# Learned estimates of DFT results for possibly hypothetical materials

- NaCuCO3(010) surface (Ibca): ML-r²SCAN IP 4.36 eV
- Cu2HgGeS4(010) surface (Pmn2_1): ML-r²SCAN IP 5.21 eV
- PdTeO4(110) surface (P-1): ML-r²SCAN IP 6.20 eV
- NaSrP(10-10) surface (P-62m): ML-r²SCAN IP 2.63 eV
- Si2OTeF4(100) surface (Cmcm): ML-r2SCAN+rVV10 IP 6.73 eV
- V2W2O11 (Pmmn), (001) surface: ML-r²SCAN IP 8.43 eV
- K4Ta3AsO12(10-14) surface (R-3m): ML-r²SCAN IP 4.63 eV
- Zn3Se4O(100) surface (Pna2_1): ML-r²SCAN IP 5.51 eV
- Ba2GeO4(110) surface (P4_2/mbc): ML-r2SCAN+rVV10 IP 4.20 eV
- Zr8NbSi7O32(114) surface (I-4): ML-r²SCAN IP 4.43 eV
- La6TiCu3Si2O18(010) surface (P2_1/c): ML-r²SCAN IP 5.48 eV
- MgSc2SiN4(110) surface (Pmn2_1): ML-r2SCAN+rVV10 IP 4.20 eV
- KScMgTeO6 (P21), (001) surface: ML-r²SCAN IP 4.45 eV
- SnS2(110) surface (P4_2/nmc): ML-r²SCAN IP 6.33 eV
- Ruddlesden–Popper Sr3Fe2O5F2(110) surface: ML-r2SCAN+U IP 5.08 eV
- SrZn3O4(01-14) surface (P3m1): ML-r²SCAN IP 4.55 eV
- KMg(BF4)3(10-11) surface (R-3): ML-r²SCAN IP 9.51 eV
- NaBi4ReO10(010) surface (P-1): ML-r²SCAN IP 5.48 eV
- LaAlO3(310) surface (Pm-3m): ML-r²SCAN IP 6.10 eV
- RhMgCl5(010) surface (P2_1/c): ML-r²SCAN IP 7.28 eV
- C4H10N14O3 (P-1), (22-1) surface: ML-r2SCAN+rVV10 IP 6.37 eV
- KYPd6Se8(010) surface (P1): ML-r2SCAN+rVV10 IP 4.85 eV
- Rb6SbPSe8(101) surface (Pnma): ML-r2SCAN+rVV10 IP 4.01 eV
- SbAs3Se2S10 (Pn-3m), (110) surface: ML-r2SCAN+rVV10 IP 5.67 eV